Machine-learning estimates, not calculations

α-Al2O3, N on O's site next to interstitial F by ML-HSE06 (remark: shallow levels aren't counted) -> thermodynamic charge transition level (0/-1) from the valence band 3.03 eV
HfZrO4 in Pc, S occupying one O site immediately neighbouring one Fe atom in place of a host Zr atom, an ordered alloy by surrogate HSE06 (remark: shallow levels aren't counted) -> ε(+4/+3) − E_V 1.25 eV